# Output of a DFT surrogate

* face-centered cubic Au, dilute Mn dopant: ML-r2SCAN meta-GGA heat of solution ΔH_sol from the pure element -0.88 eV